Machine-learning estimates, not calculations

When C on As's site next to Mn on Ga's site in zinc-blende GaAs is calculated with ML-predicted HSE06 (remark: shallow levels aren't counted), the ε(-1/-2) above the valence band maximum is 0.75 eV.
When the Se_Si-K_i pair in Si-I is calculated with estimated HSE06 (remark: shallow levels aren't counted), the ε(+1/0) referenced to the valence band edge is 1.11 eV.